Surrogate-model predictions

{"compound": "Fm3̄m Li₂S(111)/I4̄2d CuBS₂(110)", "method": "estimated r2SCAN+rVV10", "work of separation [J/m²]": 0.37}
{"compound": "Imma BaPbO₃(110)/I4₁/amd ThSiO₄(110)", "method": "estimated r2SCAN+rVV10", "work of separation [J/m²]": 1.43}
{"compound": "Ti(0001) on Sc2Si2O7(110) (thortveitite structure)", "method": "estimated r2SCAN+rVV10", "remark": "this method failed a lab check: a work of adhesion's change between two substrates", "work of separation [J/m²]": 1.86}
{"compound": "Fd3̄m Bi₂Ir₂O₇(111)/R3̄m Y₂C(0001)", "method": "estimated r2SCAN+rVV10", "work of separation [J/m²]": 5.21}
{"compound": "Pnma Sr₂Si(100)/R3̄m KLaTe₂(101̄4)", "method": "estimated r2SCAN+rVV10", "work of separation [J/m²]": 0.68}
{"compound": "Fm3̄m Pd(100)/Fm3̄m Pt(111)", "method": "estimated r2SCAN+rVV10", "work of separation [J/m²]": 3.7}
{"compound": "Immm V₃B₄(001)/I4/mmm Y₂BiO₂(001)", "method": "estimated r2SCAN+rVV10", "work of separation [J/m²]": 2.52}
{"compound": "Re(0001) on SiC(10−10) (4H structure)", "method": "estimated r2SCAN+rVV10", "remark": "this method failed its lab check", "work of separation [J/m²]": 3.62}
{"compound": "Pm3̄m TmIn₃(100)/C2/m Ga₄GeO₈(201)", "method": "estimated r2SCAN+rVV10", "remark": "this method failed a lab check: work of separation", "work of separation [J/m²]": 1.91}
{"compound": "I-4 InPS4(100) on R-3m RbTbSe2(10-14)", "method": "estimated r2SCAN+rVV10", "work of separation [J/m²]": 0.3}
{"compound": "Pm3̄m LuMg(111)/Fm3̄m CeO₂(111)", "method": "estimated r2SCAN+rVV10", "remark": "this method failed a lab check: work of separation", "work of separation [J/m²]": 2.47}
{"compound": "Pm3̄m ScRh₃(111)/Fd3̄m MgAl₂O₄(111)", "method": "estimated r2SCAN+rVV10", "remark": "this method failed a lab check: work of separation", "work of separation [J/m²]": 3.03}
{"compound": "Pm3̄m ScPt₃(100)/P3̄m1 MgI₂(011̄1)", "method": "estimated r2SCAN+rVV10", "remark": "this method failed a lab check: work of separation", "work of separation [J/m²]": 1.16}
{"compound": "I4₁/amd WB(001)/P6₃/mmc MoTe₂(0001)", "method": "estimated r2SCAN+rVV10", "remark": "this method failed a lab check: work of separation", "work of separation [J/m²]": 0.84}
{"compound": "C2/m Ni3Sn4(100) on Pmc21 AlInN2(100) [wurtzite (11-20)]", "method": "estimated r2SCAN+rVV10", "remark": "this method failed a lab check: work of separation", "work of separation [J/m²]": 2.31}
{"compound": "Pa3̄ MgSe₂(100)/Cmme Pb₂OClF(010)", "method": "estimated r2SCAN+rVV10", "work of separation [J/m²]": 0.35}